Estimates, from a fitted model

# ML-estimated volume per atom [Å³]; ML-estimated θ_D [K]; ML-estimated thermal conductivity [W/(m K)]
BaH₆C₂ = 11.2, 291, 3.0
BaS₄SnTe = 28, 201, 0.73
ErP₂Pt₃ = 16.2, 232, 8
P21/c H14IrPd6N2Br4O2 = 12.6, 210, 1.6
CsI₃Rb₂ = 49, 111, 0.9
GaK₃Sb₂ = 37, 170, 1.1
Al₅B₄Sr₂ = 16.2, 553, 21
potassium yttrium diphosphate (KYP₂O₇) = 15.1, 398, 1.9
Pd₀.₀₃Li₀.₉₇Ni₆Ge₆ = 13.3, 392, 23
Br₃H₄KMnO₂ = 18.0, 203, 0.9
H₁₀FeC₆Cl = 9.7, 310, 2.2
Ga₂Na₂Se₆Si = 26, 197, 1.0
F₆K₈N₂Ti = 20, 298, 1.2
Ce₁₁Ni₄Pb₉ = 28, 170, 1.0
AgAs₂Se₆V = 23, 169, 0.75
NaBiC4S4N4 = 19.2, 204, 1.5